Machine-learning estimates, not calculations

a Mn₂Au(110) [I4/mmm]/ScPt(110) [Pm3̄m] stack was studied in ML-predicted r2SCAN+rVV10, where its ideal work of separation equals 2.53 J m⁻².
Within ML-predicted r2SCAN+rVV10, a BN(110) [F4̄3m]/ScAlO₃(001) [Pnma] stack is found to have an ideal work of separation of 1.9 J m⁻².
Within ML-predicted r2SCAN+rVV10, a Pt₂Si(112) [I4/mmm]/MgAl₂O₄(110) [Fd3̄m] stack (remark: this method failed a lab check: work of separation) is found to have an ideal work of separation of 1.23 J m⁻².
a La(110) [Fm3̄m]/Ir₃Si(110) [I4/mcm] stack was studied in ML-predicted r2SCAN+rVV10, where its ideal work of separation equals 4.48 J m⁻².